Machine-learning estimates, not calculations

{"formula": "diamond cubic Si", "sg": "Fd-3m", "case": "interstitial Cu next to interstitial Fe", "xc": "ML-estimated HSE06", "association energy (positive means attraction) for EF at midgap [eV]": 0.15}
{"formula": "4H-CSi", "case": "substitutional beryllium impurity at the carbon site paired with a substitutional aluminum impurity at the silicon site", "xc": "surrogate HSE06", "association energy (positive means attraction) for Al_Si (q = -1) + Be_C (q = -2) -> (Al_Si-Be_C) (q = -3) [eV]": -1.71}
{"formula": "bixbyite In2O3", "sg": "Ia-3", "case": "Br on O's site next to N on O's site", "xc": "ML-HSE06", "remark": "shallow levels aren't counted", "transition level ε(+1/0) measured from the VBM [eV]": 1.49}
{"formula": "3C-GaP", "case": "substitutional niobium impurity at the gallium site paired with a substitutional chlorine impurity at the phosphorus site", "xc": "ML-estimated HSE06", "association energy (positive means attraction) for Cl_P (q = 0) + Nb_Ga (q = 0) -> (Cl_P-Nb_Ga) (q = 0) [eV]": 0.86}
{"formula": "HfSiO4", "sg": "I41/amd", "case": "Te on O's site next to interstitial Na", "xc": "ML-estimated HSE06", "remark": "shallow levels aren't counted", "transition level ε(+3/+2) measured down from the CBM [eV]": 5.8}
{"formula": "monoclinic HfO2", "sg": "P21/c", "case": "vacancy of O next to interstitial K", "xc": "ML-predicted HSE06", "remark": "shallow levels aren't counted", "transition level ε(+1/0) measured from the VBM [eV]": 4.82}
{"formula": "zinc-blende GeSi", "sg": "F4̄3m, no. 216", "case": "substitutional tantalum impurity at the silicon site paired with a substitutional arsenic impurity at the silicon site, an ordered alloy", "xc": "surrogate HSE06", "association energy (positive means attraction) for As_Si (q = +1) + Ta_Si (q = -1) -> (As_Si-Ta_Si) (q = 0) [eV]": 0.37}
{"formula": "alpha-quartz GeO2", "sg": "P3121", "case": "Mg on Ge's site next to Se on O's site", "xc": "estimated HSE06", "association energy (positive means attraction) for Mg_Ge (q = 0) + Se_O (q = 0) -> (Mg_Ge-Se_O) (q = 0) [eV]": 2.81}
{"formula": "β-Ga2O3", "sg": "C2/m", "case": "B on Ga's site next to interstitial C", "xc": "estimated HSE06", "association energy (positive means attraction) for B_Ga (q = 0) + Cᵢ (q = 0) -> (B_Ga-Cᵢ) (q = 0) [eV]": 1.2}
{"formula": "quartz (O₂Si)", "sg": "P3₂21, no. 154", "case": "substitutional niobium impurity at the silicon site paired with a substitutional arsenic impurity at the silicon site", "xc": "ML-HSE06", "association energy (positive means attraction) for EF at the CBM [eV]": 0.29}
{"formula": "diamond-cubic Ge", "sg": "Fd-3m", "case": "B on Ge's site next to Lu on Ge's site", "xc": "ML-HSE06", "remark": "shallow levels aren't counted", "transition level ε(0/−2) measured from the VBM [eV]": 0.3}
{"formula": "zinc-blende GaSb", "case": "substitutional oxygen impurity at the antimony site paired with a substitutional chlorine impurity at the antimony site", "xc": "surrogate HSE06", "association energy (positive means attraction) for neutral pair from neutral constituents [eV]": 0.88}
{"formula": "2H-MoS2", "sg": "P63/mmc", "case": "Cl on S's site next to In on Mo's site", "xc": "ML-HSE06", "association energy (positive means attraction) for EF at midgap [eV]": 1.36}
{"formula": "HfZrO4", "sg": "Pc", "case": "Fe on Zr's site next to interstitial Zr, an ordered alloy", "xc": "ML-predicted HSE06", "association energy (positive means attraction) for Fermi level at the host's own trapped hole's level [eV]": 0.38}
{"formula": "Si2N2O", "sg": "Cmc21", "case": "Y on Si's site next to Zn on Si's site", "xc": "ML-estimated HSE06", "association energy (positive means attraction) for Y_Si (q = +1) + Zn_Si (q = 0) -> (Y_Si-Zn_Si) (q = +1) [eV]": 1.15}
{"formula": "diamond (C)", "case": "vanadium interstitial paired with a chlorine interstitial", "xc": "ML-predicted HSE06", "association energy (positive means attraction) for Clᵢ (q = +1) + vanadiumᵢ (q = +2) -> (Clᵢ-vanadiumᵢ) (q = +3) [eV]": -0.68}
{"formula": "α-Al2O3", "sg": "R-3c", "case": "interstitial Cu next to interstitial O", "xc": "surrogate HSE06", "association energy (positive means attraction) for Cuᵢ (q = +1) + Oᵢ (q = -1) -> (Cuᵢ-Oᵢ) (q = 0) [eV]": 1.54}
{"formula": "CaF₂", "sg": "Fm3̄m, no. 225", "case": "diffusion of interstitial germanium, fluorite-type, neutral charge state", "xc": "estimated r2SCAN", "migration barrier [eV]": 0.79}
{"formula": "zircon-type O₄SiZr", "case": "fluorine interstitial paired with a substitutional yttrium impurity at the silicon site", "xc": "ML-HSE06", "association energy (positive means attraction) for Y_Si (q = 0) + Fᵢ (q = +1) -> (Y_Si-Fᵢ) (q = +1) [eV]": 1.34}
{"formula": "zinc-blende AsGa", "sg": "F4̄3m, no. 216", "case": "substitutional scandium impurity at the gallium site paired with a substitutional lithium impurity at the gallium site", "xc": "ML-predicted HSE06", "association energy (positive means attraction) for EF at the CBM [eV]": 0.01}
{"formula": "TeZn", "sg": "F4̄3m, no. 216", "case": "diffusion of interstitial aluminum, zinc-blende, neutral charge state", "xc": "ML-r2SCAN", "migration barrier [eV]": 0.97}
{"formula": "bixbyite O₃Sc₂", "case": "cobalt interstitial paired with a substitutional magnesium impurity at the scandium site", "xc": "ML-HSE06", "association energy (positive means attraction) for Mg_Sc (q = -1) + Coᵢ (q = +1) -> (Mg_Sc-Coᵢ) (q = 0) [eV]": 0.57}
{"formula": "B4 OZn", "case": "substitutional indium impurity at the zinc site paired with a substitutional carbon impurity at the zinc site", "xc": "surrogate HSE06", "association energy (positive means attraction) for EF at midgap [eV]": -0.6}
{"formula": "wurtzite AlN", "sg": "P63mc", "case": "Ta on Al's site next to Te on N's site", "xc": "estimated HSE06", "association energy (positive means attraction) for EF at the VBM [eV]": -1.52}
{"formula": "NTi", "sg": "Fm3̄m, no. 225", "case": "titanium-vacancy-assisted migration of titanium-site beryllium, rock-salt", "xc": "ML-estimated r2SCAN", "migration barrier [eV]": 3}
{"formula": "ceria (CeO₂)", "sg": "Fm3̄m, no. 225", "case": "carbon interstitial paired with a substitutional scandium impurity at the cerium site", "xc": "ML-estimated HSE06", "remark": "shallow levels aren't counted", "transition level ε(+4/+3) measured from the VBM [eV]": 0.17}
{"formula": "cassiterite (O₂Sn)", "case": "substitutional iron impurity at the tin site paired with a substitutional carbon impurity at the oxygen site", "xc": "surrogate HSE06", "remark": "shallow levels aren't counted", "transition level ε(+2/0) measured from the VBM [eV]": 2.74}
{"formula": "MgO", "sg": "Fm3̄m, no. 225", "case": "magnesium-site vacancy paired with a substitutional beryllium impurity at the magnesium site", "xc": "ML-estimated HSE06", "remark": "shallow levels aren't counted", "transition level ε(+1/0) measured from the VBM [eV]": 0.49}
{"formula": "hexagonal BN", "case": "substitutional rhenium impurity at the boron site paired with a substitutional magnesium impurity at the boron site", "xc": "estimated HSE06", "remark": "shallow levels aren't counted", "transition level ε(−1/−2) measured from the VBM [eV]": 5.54}
{"formula": "wurtzite GaN", "sg": "P6₃mc, no. 186", "case": "substitutional lutetium impurity at the gallium site paired with a substitutional lutetium impurity at the gallium site", "xc": "estimated HSE06", "association energy (positive means attraction) for Lu_Ga (q = 0) + Lu_Ga (q = 0) -> (Lu_Ga-Lu_Ga) (q = 0) [eV]": -0.08}
{"formula": "monoclinic O₂Zr", "sg": "P2₁/c, no. 14", "case": "chlorine interstitial paired with a substitutional germanium impurity at the zirconium site", "xc": "surrogate HSE06", "remark": "shallow levels aren't counted", "transition level ε(−1/−2) measured from the VBM [eV]": 3.98}
{"formula": "β-N₄Si₃", "case": "substitutional selenium impurity at the nitrogen site paired with a substitutional iron impurity at the silicon site", "xc": "ML-estimated HSE06", "association energy (positive means attraction) for Fe_Si (q = -2) + Se_N (q = +1) -> (Fe_Si-Se_N) (q = -1) [eV]": 2.15}